MgGa5 (Cmmm) was studied in ML-r²SCAN, where its ε_2^inter(1.25 eV) equals 62.
Within ML-r2SCAN+rVV10, Ba2Ni3PdBi4 (P-4m2) is found to have a predicted band gap with SOC of 0.00 eV.
Within ML-r²SCAN, HfZnGa6 (P4/mmm) is found to have a cohesive energy E_c of 3.21 eV atom⁻¹.
Within ML-r2SCAN+rVV10, Pm-3m KHgF3 (110) with a Fm-3m aluminum (100) overlayer is found to have a closest atomic contact across the interface of 1.71 Å.
Nb2Cr2Co2Si3 (P3m1) was studied in ML-r²SCAN, where its ε_2^inter(1.25 eV) equals 30.2.
Within ML-r²SCAN, a neutral potassium vacancy in K2GaF6 (P42/mnm) (potassium chemical potential at its upper limit) is found to have an energy of formation with atoms fixed at their unrelaxed positions of 7.5 eV.
Within ML-r²SCAN, GaBi4Se8 (Pm-3m) is found to have an optical reflectivity R at 450 nm of 50.5 %.
Sr6ScFe(BO3)6 (R-3) was studied in ML-r²SCAN, where its ionic dielectric constant equals 8.0.
SrRu2Ge (Cmcm) was studied in ML-r²SCAN, where its real part of the dielectric function at 633 nm equals 2.3.
Within ML-r²SCAN, Zr3Ta2CoB12 (Cmmm) is found to have a B of 268 GPa.
Within ML-r2SCAN+rVV10, TiSe2I2 (R-3m) is found to have a predicted minimum direct band gap with spin-orbit coupling of 0.76 eV.
CoSn8 (P-62m) was studied in ML-r²SCAN, where its magnetic moment per atom equals 0.001 μB per atom.